# Values estimated by a neural network for possibly hypothetical materials (not calculations)

When W₁₂Ir₃Rh in Pmmm, orthorhombic is calculated with ML-r2SCAN meta-GGA, the transport spin polarization Pt is -5 %. When VNiIr2 in R-3m is calculated with ML-r2SCAN meta-GGA, the transport spin polarization Pt is -4 %. When LuMn₄Co₁₅Ge₉B in P3m1, trigonal is calculated with ML-r2SCAN meta-GGA, the transport spin polarization Pt is 61 %. We ran ML-r2SCAN meta-GGA on W₆Cr₅Fe in Immm, orthorhombic and found that its transport spin polarization Pt is -21 %. When CrMnCo14 in Cmmm is calculated with ML-r2SCAN meta-GGA, the transport spin polarization Pt is 33 %. When WCr₃Ge₂ in P6₃/mmc, hexagonal is calculated with ML-r2SCAN meta-GGA, the transport spin polarization Pt is -6 %. When Nb3Ni6Al in P21/m is calculated with ML-r2SCAN meta-GGA, the transport spin polarization Pt is 7 %. We ran ML-r2SCAN meta-GGA on Sc6CoMg2 in Amm2 and found that its transport spin polarization Pt is -1 %.